compound, symmetry, functional, remark, result
Na2Ni(CN)4·3H2O, "P-1, triclinic", ML-HSE06, -, predicted band gap 3.8 eV
β-Al0.5Ga1.5O3/β-Al0.75In0.25GaO3 on β-Al1.5In0.5O3(010), -, an ML model of a dielectric-dependent hybrid + SOC, this method failed a lab check, electron barrier from the first layer into the second 0.0 eV